The numbers that follow are not calculations or measurements: all are machine-learned estimates of what the specified method would give. Some random noise has been added.

Estimated pair binding energy for the nearest-neighbour pair of the F_N substitutional defect and Si on the N sublattice in BN (P63/mmc) (remark: all defects neutral) (estimated HSE06): 4.4 eV.
For Pd occupying one Si site paired with one Au atom in place of a host Si atom at nearest-neighbour distance in SiGe, ordered as zinc blende (the real alloy is random), the binding energy (cost of moving the two defects far apart, all species neutral) at the estimated HSE06 level of theory is 0.8 eV.
Within the estimated r2SCAN approximation, the best-site segregation energy (interface minus semiconductor interior) for B at a site normally held by Si at the interface between Re (hcp) and Si(111) (remark: an idealized interface) takes the value -0.7 eV.
Property: relaxed separation energy per unit area; system: the Au(111)-on-Si-ended X1 oxyorthosilicate-type La2SiO5(010) interface carrying 8.9 atoms of S per square nanometre (remark: this method failed a lab check: a work of adhesion's change between two substrates); estimated r2SCAN+rVV10 value: about 0.3 J/m2.
